Please note that all values here are machine-learned estimates of the indicated method's results, not actual calculations or measurements. Some random noise has been added.

Here the complex binding energy for neutral pair from neutral constituents (isolated defects minus complex) for a Si dopant on a F site next to a Mo interstitial defect in calcium fluoride (Fm-3m, no. 225) is given by ML-estimated HSE06 as 4.2 eV.
Checked the ML-estimated HSE06 association energy for neutral pair from neutral constituents (energy released on pairing) for a pair made of a Na-for-Ge substitution and an Au interstitial defect in zinc-blende SiGe (chemically ordered alloy) and got 3.5 eV.
In ML-estimated HSE06, the interstitial detachment energy (cost of moving the added interstitial far from the cluster, all species neutral) associated with the defect in diamond-cubic germanium (Fd-3m) made by adding the Mo_i defect to a complex of one vacancy and four Zn on adjoining lattice sites is 2.12 eV.
As for the As_O–Ti_i complex in anatase TiO2 (I41/amd, #141), the binding energy (positive if they attract) (between neutral defects) with ML-estimated HSE06 comes out at about 2.0 eV.
In the case of the (Au(C)–Ni(i)) defect complex in carbon (Fd-3m, cubic), the association energy (neutral pair from neutral constituents, positive = bound) from ML-estimated HSE06 is 5.1 eV.
The short answer is that the ML-estimated HSE06 binding energy (positive if they attract) (between neutral defects) for the complex formed by an interstitial carbon atom and an interstitial ruthenium atom (C_{i}–Ru_{i}) in diamond cubic Si (Fd-3m, cubic) is about 2.04 eV.
Applied to a pair made of an iron interstitial and barium on the hafnium site in monoclinic HfO2 (P21/c), ML-estimated HSE06 gives the pair binding energy for neutral pair from neutral constituents (isolated defects minus complex) as 5.31 eV.
Entry for an overlayer of tin (100) on dinickel silicide (210) (Co2Si type) with S at 3.2 atoms per nm² at the buried interface (remark: this method has passed no lab check, and failed one on pairs that react): ML-estimated r2SCAN+rVV10 work of separation after relaxation = about 1.3 J m⁻².
ML-estimated r2SCAN+rVV10 puts the relaxed separation energy per unit area for the osmium (0001)/gallium oxide (100) (β-gallia structure) junction incorporating B at 14.2 atoms per nm² (remark: this method failed a lab check: a work of adhesion's change between two substrates) at 1.4 J m⁻².
Based on ML-estimated HSE06, the cluster binding energy (isolated neutral vacancy and dopants minus the neutral cluster) for a vacancy whose nearest neighbours include three Sb and one Zn in Si is estimated at 6.9 eV.
We consider Cr substituting for W paired with a single W vacancy at nearest-neighbour distance in monolayer tungsten disulfide, for which the ML-estimated HSE06 neutral binding energy (referenced to the two isolated neutral defects, positive if pairing is favoured) is 0.84 eV.
We report the ML-estimated r2SCAN+rVV10 interfacial work of separation for zirconium nitride (110) (rock salt type) coated with nickel (111), with 1.1e15 F atoms per square centimetre at the boundary (remark: this method has passed no lab check, and failed one on pairs that react) as 0.5 J m⁻².
We report the ML-estimated HSE06 binding energy (positive if they attract) (between neutral defects) for La on Si's site next to Zn on Si's site in zinc-blende SiGe (F-43m, an ordered alloy) as about 0.7 eV.
For a sulfur–scandium defect pair (S_i–Sc_Ge) in zincblende Si0.5Ge0.5 (compositionally ordered alloy), we find the ML-estimated HSE06 pair binding energy (neutral defects, energy released on pairing) to be 2.1 eV.
For Zn occupying one Si site sitting between the gadolinium film and the silicon (001) surface (remark: an idealized interface), the segregation energy per dopant atom at the ML-estimated r2SCAN level of theory is about -1.9 eV.
